{"formula": "melt-quenched amorphous La0.57Si0.43O1.247N0.312", "xc": "ML-DFT-r2SCAN", "remark": "a learned potential made the glass", "E_form [eV/atom]": -3.01}
{"formula": "Ba2CdN2", "sg": "No. 139", "xc": "ML-DFT-r2SCAN", "ion-clamped dielectric constant (r²SCAN)": 6.97}
{"formula": "Si(100) covered by YPt2", "xc": "ML-r2SCAN with HSE06 band edges", "remark": "this method failed a lab check", "Schottky barrier to the conduction band [eV]": 0.49}
{"formula": "LaBi7Se4S8", "sg": "No. 63", "xc": "ML-rev-vdW-DF2", "predicted E_gap [eV]": 0.67}
{"formula": "NaLiAl2O4(10-1) surface", "sg": "No. 10", "xc": "ML-DFT-r2SCAN", "surface energy σ [J m⁻²]": 0.90}
{"formula": "LiLa2SbO6", "sg": "No. 2", "case": "at 300 K", "xc": "ML-DFT-r2SCAN", "κ_lat without phonon-isotope scattering [W/(m K)]": 3.7}
{"formula": "ThPI", "sg": "R-3m", "xc": "ML-DFT-r2SCAN", "G [GPa]": 10.4}
{"formula": "P63/mmc Tl(0001) on R-3c IrF3(10-14)", "xc": "ML-r2SCAN+rVV10 with HSE06 band edges", "remark": "this method failed a lab check", "Schottky barrier to the conduction band [eV]": 2.34}
{"formula": "K3CuGeSi3", "sg": "Pmn21", "xc": "ML-DFT-r2SCAN", "bulk elastic modulus [GPa]": 21.9}
{"formula": "Ag3AsSe4", "sg": "No. 31", "case": "N substituting for As", "xc": "ML-r2SCAN+rVV10 with HSE06 band edges", "remark": "further charges may be stable", "(+/0) defect level above the top of the valence band [eV]": 0.24}
{"formula": "Mo(110) bonded to LaInO3(100) (orthorhombic perovskite type)", "xc": "ML-r2SCAN+rVV10 with HSE06 band edges", "Schottky barrier to the conduction band [eV]": 0.76}
{"formula": "Ba3CaPt8", "sg": "No. 160", "xc": "ML-DFT-r2SCAN", "plasma energy [eV]": 3.73}
{"formula": "melt-quenched amorphous Zr42Si42S16", "xc": "ML-r2SCAN+rVV10", "remark": "a learned potential made the glass", "density (d) [g/cm^3]": 5.03}
{"formula": "Bi(0001) on CaCO3(10−14) (calcite structure)", "xc": "ML-r2SCAN+rVV10 with HSE06 band edges", "Schottky barrier to the conduction band [eV]": 3.75}
{"formula": "BaSr2CaMg4F16", "sg": "No. 113", "xc": "ML-DFT-r2SCAN", "hole effective mass [m0]": 11.4}
{"formula": "Rh", "sg": "No. 194", "case": "W at infinite dilution", "xc": "ML-r2SCAN+rVV10", "heat of solution ΔH_sol from the pure element [eV]": -1.08}